# Learned estimates of DFT results for known or invented materials

ML-r2SCAN run on CaRh2SnAs (I4mm) finished: energy of the lowest-lying plasmon = 14.4 eV
ML-r2SCAN run on SrCu3In2 (Cmcm) finished: energy of the lowest-lying plasmon = 11.2 eV
ML-r2SCAN+rVV10 run on rhombohedral CaNiSrZn (R3m) finished: energy of the lowest-lying plasmon = 7.0 eV
ML-r2SCAN run on Ca3Mg5Al2Zn15Sn6 (P4/nmm) finished: energy of the lowest-lying plasmon = 12.7 eV
ML-r2SCAN run on hexagonal HfSn6V6 (P6/mmm) finished: energy of the lowest-lying plasmon = 17.2 eV
ML-r2SCAN run on orthorhombic B10La2Tl (Pbam) finished: energy of the lowest-lying plasmon = 15.4 eV
ML-r2SCAN run on orthorhombic IrMgSn3 (Immm) finished: energy of the lowest-lying plasmon = 14.7 eV
ML-r2SCAN+rVV10 run on tetragonal NPtSbSr2 (P4/mmm) finished: energy of the lowest-lying plasmon = 8.7 eV
ML-r2SCAN run on orthorhombic BiSr5 (Cmmm) finished: energy of the lowest-lying plasmon = 8.1 eV
ML-r2SCAN+rVV10 run on monoclinic CuPdTe3Ti (P2_1/m) finished: energy of the lowest-lying plasmon = 17.1 eV
ML-r2SCAN run on orthorhombic CeRuZn (Pnma) finished: energy of the lowest-lying plasmon = 13.6 eV
ML-r2SCAN run on HfEr2Zn2 (P4/mbm) finished: energy of the lowest-lying plasmon = 14.0 eV
ML-r2SCAN run on tetragonal Hf3La12Zn (P4/mmm) finished: energy of the lowest-lying plasmon = 10.5 eV
ML-r2SCAN run on rhombohedral C6Rh12Sr (R-3m) finished: energy of the lowest-lying plasmon = 14.2 eV
ML-r2SCAN run on trigonal Ca3Cr24Sn3Te2 (P3m1) finished: energy of the lowest-lying plasmon = 15.6 eV
ML-r2SCAN run on cubic Ba2InO6Ti (Fm-3m) finished: energy of the lowest-lying plasmon = 1.1 eV
ML-r2SCAN run on Sr2Rh5Si4 (Fmmm) finished: energy of the lowest-lying plasmon = 15.6 eV
ML-r2SCAN run on monoclinic Ba4Mg3Se2 (P2/m) finished: energy of the lowest-lying plasmon = 8.3 eV
ML-r2SCAN run on NbPdIn5 (P4/mmm) finished: energy of the lowest-lying plasmon = 12.5 eV
ML-r2SCAN run on tetragonal La5NiRh4 (P4/mmm) finished: energy of the lowest-lying plasmon = 10.6 eV
ML-r2SCAN run on orthorhombic Al4Ca5Ga2HfRh (Pmm2) finished: energy of the lowest-lying plasmon = 12.7 eV
ML-r2SCAN run on orthorhombic Ba3CuFe4 (Pmmn) finished: energy of the lowest-lying plasmon = 8.1 eV
ML-r2SCAN run on rhombohedral Al3Nb15Sn2 (R-3) finished: energy of the lowest-lying plasmon = 19.7 eV
ML-r2SCAN run on rhombohedral CrIn5Rh (R-3c) finished: energy of the lowest-lying plasmon = 12.5 eV
ML-r2SCAN run on tetragonal Au4Cu4Ge (I4/mmm) finished: energy of the lowest-lying plasmon = 13.1 eV
ML-r2SCAN run on monoclinic Al4RuZr (C2/m) finished: energy of the lowest-lying plasmon = 17.4 eV
ML-r2SCAN run on LaInGa2CoPd (I-4m2) finished: energy of the lowest-lying plasmon = 13.1 eV
ML-r2SCAN run on hexagonal AlC2GaHf4 (P-6m2) finished: energy of the lowest-lying plasmon = 17.5 eV
ML-r2SCAN run on orthorhombic TiV11 (Cmmm) finished: energy of the lowest-lying plasmon = 10.2 eV
ML-r2SCAN run on tetragonal Cu2Pd5Ta (I4/mmm) finished: energy of the lowest-lying plasmon = 10.1 eV
ML-r2SCAN run on trigonal Co7Mn2 (P-3m1) finished: energy of the lowest-lying plasmon = 11.5 eV
ML-r2SCAN run on orthorhombic AuInSr (Pnma) finished: energy of the lowest-lying plasmon = 10.5 eV